Neural-network predictions for possibly hypothetical materials (not first-principles results)

I-42d CuAlTe2(110) on P63/mmc BaAgP(0001); ML-r2SCAN+rVV10 with HSE06 band edges; Ev(CuAlTe2) - Ev(BaAgP) -1.37 eV
Li2ZrF6(10-10)/Cu2GeSe3(010) heterostructure; ML-r2SCAN+rVV10 with HSE06 band edges; Ev(Li2ZrF6) - Ev(Cu2GeSe3) -5.82 eV